Surrogate-model predictions

Q: What does estimated r2SCAN+rVV10 give for I41md TaAs(103) on I4/mmm Hf3Te2(001)?
A: The interfacial work of separation is 0.4 J/m2.